Estimates, from a fitted model

# ML-estimated forbidden gap [eV]
Sc0.4La4.6Cu6.33S7O4 2.1
Ba2Cu2SbF12 3.4
GaAs0.81Sb0.19 1.0
CdAs3H4C3SeBr 2.5
CoSb2H2F14 3.9
MgAl2Se2O2 4.1
Cs2SnBr2.1Cl0.9I3 1.7
Si(SO4)2 8.0
Te0.7P0.3 1.0
SnS1.8Se0.2 1.9
CuSi0.95Ga0.05H2O4 3.8
SrNiS2 0.53
Ca2.7Sr0.3La2As4 0.9
Sr2AgSi3 0.36
MnBi0.17Sb1.83S4 1.2
BaMgSeO 3.6
MnBPO 1.4
La4Cu3Pb2O11 1.6
Ba2Cu2Cd2S4.85Se0.15 2.1
S3N1.98Br0.02O 2.7
Rb2VAg0.99Cu0.01S4 1.8
Li2PtS3 1.5
NaAsP2S6 (P-1) 2.5
Na0.75CuAu0.25Se4 (P21/m) 1.2
InCl3 (R-3) 5.0
AuAl0.75Sc0.25Se2 1.7
Al0.238Sc0.102Fe1.52In0.14O3 2.2
Li6SbBrS4.8O0.2 2.8
NaNdO2 5.1
CdAg2GeSe4 1.4
Zn0.95Hg0.05Se 2.3
CsLuCdSe3 2.5